Rough figures, taken from calculations and perturbed at random.

For magnesium substituted for gallium or indium at the interface between In0.25Ga0.75As and the GaAs(001) substrate (1.56×10¹⁴ cm⁻²), we find the approximate DFT-HSE06 segregation energy (from the interior of In0.25Ga0.75As) to be 0.1 eV.
Within the approximate DFT-HSE06 approximation, the segregation energy (from the interior of Ge) for Si0.5Ge0.5 on Ge(001) with a substitutional Mg impurity (Ge or Si site) at the interface (1.55×10¹⁴ cm⁻²) (remark: the alloy is an ordered stand-in) takes the value about 0.0 eV.
Property: segregation energy (from the interior of In0.5Ga0.5As); system: substitutional Si on the Al, Ga or In site at the In0.5Al0.5As/In0.5Ga0.5As(001) heterointerface (1.44×10¹⁴ cm⁻²); approximate DFT-HSE06 value: -0.1 eV.
Method: approximate DFT-HSE06; property: segregation energy (from the interior of In0.5Ga0.5P); structure: substitutional Ge on the Al, Ga or In site at the In0.5Al0.5P/In0.5Ga0.5P(001) heterointerface (1.55×10¹⁴ cm⁻²); value: 0.0 eV.
The approximate DFT-r2SCAN prediction for the segregation energy (from the interior of GaN) of an interstitial fluorine atom at the interface of Al0.25Ga0.75N grown on (0001)-oriented GaN (0.95×10¹⁴ cm⁻²) is about -0.16 eV.
Approximate DFT-r2SCAN predicts the segregation energy (from the interior of Si0.5Ge0.5) for an interfacial Ga_Ge or Ga_Si defect in the Si0.5Ge0.5/Si(111) heterostructure (0.65×10¹⁴ cm⁻²) (remark: the alloy is an ordered stand-in) to be 0.07 eV.
Our approximate DFT-r2SCAN estimate of the segregation energy (from the interior of Ge) for N in place of Ge at the interface of GaAs on Ge(001) (0.78×10¹⁴ per cm²) is -0.52 eV.
